# Approximate values from a learned model for materials that may not exist (not simulated directly)

With ML-DFT (r2SCAN), we obtain for monoclinic Ag3US4 (space group No. 13) a m_h of 0.96 m_e. With ML-DFT (r2SCAN), we obtain for Ac and S on each other's sites in AcBiOS2 (space group P4/nmm) (charge: 0) a site-exchange energy for two neighboring atoms of 6.82 eV.